Mg$_3$Sn$_4$Te$_{10}$Zn$_3$ (P3m1, trigonal) was studied in ML-r²SCAN+rVV10, where its electron effective mass for density of states calculations equals 0.6 m_0.

Within ML-r²SCAN+rVV10, Se$_5$Sr$_2$Y$_2$ (Cmcm, orthorhombic) is found to have an electron effective mass for density of states calculations of 0.9 m_0.

Within ML-r²SCAN, O$_{24}$Sc$_5$Y$_{11}$ (P1, triclinic) is found to have an electron effective mass for density of states calculations of 0.7 m_0.

GeN$_4$Sc$_2$Sr (Cmcm, orthorhombic) was studied in ML-r²SCAN, where its electron effective mass for density of states calculations equals 0.6 m_0.

Dy$_2$HfO$_5$ (I4$_1$/acd, tetragonal) was studied in ML-r²SCAN, where its electron effective mass for density of states calculations equals 0.5 m_0.

In12H30IRbN6O6 (R-3) was studied in ML-r²SCAN+rVV10, where its electron effective mass for density of states calculations equals 0.7 m_0.

LaTi3O6 (P212121) was studied in ML-r²SCAN+U, where its electron effective mass for density of states calculations equals 5 m_0.

Within ML-r²SCAN+rVV10, As$_3$GeRb$_5$ (Pnma, orthorhombic) is found to have an electron effective mass for density of states calculations of 2.3 m_0.

Br$_9$Sb$_2$Tl$_3$ (P-3m1, trigonal) was studied in ML-r²SCAN+rVV10, where its electron effective mass for density of states calculations equals 0.7 m_0.

tellurium disulfide (C2/m, monoclinic) was studied in ML-HSE06+SOC, where its electron effective mass for density of states calculations equals 1.0 m_0.

As$_2$CsKLi$_4$ (Pmm2, orthorhombic) was studied in ML-r²SCAN+rVV10, where its electron effective mass for density of states calculations equals 0.25 m_0.

Within ML-r²SCAN, CaF$_6$GaNa (P-31c, trigonal) is found to have an electron effective mass for density of states calculations of 0.6 m_0.